Sc3Zr3RhAs2 in P-62m, hexagonal
functional: ML-r2SCAN
N(E_F) including spin-orbit coupling: 0.83 per eV per atom

Ag10Sb3 in P63/m, hexagonal
functional: ML-r2SCAN
N(E_F) including spin-orbit coupling: 0.196 per eV per atom

Y2TiNbGe2 in P-4m2, tetragonal
functional: ML-r2SCAN
N(E_F) including spin-orbit coupling: 0.452 per eV per atom

MgCuSiPt in I4/mcm
functional: ML-r2SCAN
N(E_F) including spin-orbit coupling: 0.247 per eV per atom

Mn3Al2Ni3Ag4 in I4mm, tetragonal
functional: ML-r2SCAN
N(E_F) including spin-orbit coupling: 0.378 per eV per atom

Ba4Sr3Cu4Au2 in P-3, trigonal
functional: ML-r2SCAN+rVV10
N(E_F) including spin-orbit coupling: 0.66 per eV per atom

Mn4Pt in I4/m, tetragonal
functional: ML-r2SCAN
N(E_F) including spin-orbit coupling: 0.542 per eV per atom

Ba4ZnSb8PdRu2 in R-3m, rhombohedral
functional: ML-r2SCAN+rVV10
N(E_F) including spin-orbit coupling: 0.445 per eV per atom